Approximate values from a learned model (not simulated directly):

Hf7Mg8N16Sc (space group P-42m)
functional: ML-r2SCAN
estimated band gap E_g: 0.00 eV

monolayer PtTe2 on TiS2
functional: ML-r2SCAN+rVV10
unrelaxed interfacial cleavage energy: 0.31 J/m2